Values estimated by a neural network for real and hypothetical materials (not calculations).

compound & symmetry & system & method & remark & result \\
\hline
(010)-oriented GdGaO$_3$ surface & Pna2$_1$, orthorhombic & from the bulk band edges & ML-HSE06 hybrid DFT & - & ionization potential 7.79 eV \\
amorphous CoNiSiH (atomic ratio Co:Ni:Si:H = 18:13:17:52, mass density 2.273 g cm⁻³) & - & - & ML-r2SCAN+rVV10 & a learned potential made the glass & Young's modulus 141 GPa \\
amorphous Ga73Sn27 oxide & - & - & ML-r2SCAN+rVV10 & a learned potential made the glass & density 5.75 g/cm³ \\
Li2Sn3S2O13 & P-3 & - & ML-HSE06 hybrid DFT & - & estimated band gap 4.46 eV \\
a-SiO$_2$/a-HfO$_2$ heterostructure with a ternary oxide interlayer of 75 cation% Po and 25 cation% Mo & - & - & ML-r2SCAN meta-GGA & a learned potential made the glass; this method failed a lab check; the HfO2 is largely crystalline & threshold shift -0.862 V \\
β-Al1.5Ga0.5O3/β-Al0.25In0.5Ga1.25O3 on β-Ga2O3(010) & - & - & an ML model of a dielectric-dependent hybrid+SOC & this method failed a lab check & electron barrier from the first layer into the second -1.77 eV \\
ZnY$_2$Ca$_2$As$_8$ & P-31m, trigonal & - & ML-r2SCAN meta-GGA & - & bulk modulus 56 GPa \\
TiN (titanium(III) nitride) & P-62m, hexagonal & - & ML-r2SCAN meta-GGA & - & estimated band gap 0.00 eV \\
Ag2BeSiO4 & I-4 & - & ML-r2SCAN meta-GGA & - & electronic permittivity 3.96 \\
Rh$_3$PdZn$_4$Ti$_4$ & Pm, monoclinic & - & ML-r2SCAN meta-GGA & - & bulk modulus 162 GPa \\
AgKSb$_2$Se$_4$ & P1, triclinic & - & ML-r2SCAN+rVV10 & - & static dielectric constant 16.4 \\
amorphous As9Ti4S87 & - & - & ML-r2SCAN+rVV10 & a learned potential made the glass & formation energy -0.04 eV/atom \\
amorphous Si70Al18B12 oxynitride with 49% N & - & - & ML-r2SCAN meta-GGA & a learned potential made the glass & static dielectric constant 6.55 \\
P6/mmm NdGa$_2$(10-12)/I4/mcm silver tetrafluoroaurate (101) & - & - & ML-r2SCAN+rVV10 & this method failed a lab check & work of separation 4.56 J/m² \\
AgFe2InS4 & I-42m & (110) surface & ML-r2SCAN+rVV10 & - & surface energy 0.68 J/m² \\
In$_6$PdNi$_5$ & Cm, monoclinic & - & ML-r2SCAN meta-GGA & - & plasma frequency 5.52 eV \\
Sr2BN2I & Pnma & - & ML-r2SCAN meta-GGA & - & static dielectric constant 8.6 \\
amorphous Zr70Ni16Ti14 oxide & - & - & ML-r2SCAN+rVV10 & a learned potential made the glass & density 5.36 g/cm³ \\
C$_8$H$_8$FBrO & Cc, monoclinic & - & ML-r2SCAN+rVV10 & - & hole mass 8.7 m_e \\
GeSi$_2$O$_6$ & C2/c, monoclinic & (Si_Ge + Ge_Si) defect complex, charge: 0 & ML-r2SCAN+U & - & energy to exchange two nearby atoms 0.06 eV \\
Fm-3m strontium fluoride (111)/I-42d zinc tin antimonide (101), coincidence cell 3 & - & - & ML-r2SCAN+rVV10 & this method failed a lab check & work of separation 0.25 J/m² \\
AlSr$_2$BaO$_4$F & I4/mcm, tetragonal & Ge substituting for Al & ML-DD-RSH-CAM & further charges may be stable & transition level above valence band (+1/0) 6.00 eV \\
monolayer HfSe2 on ZrSiS & - & - & ML-r2SCAN+rVV10 with HSE06 band edges & this method failed a lab check & electron barrier 0.28 eV \\
Mg6Pd5Sb & Immm & (010) surface & ML-r2SCAN meta-GGA & - & surface energy 0.84 J/m² \\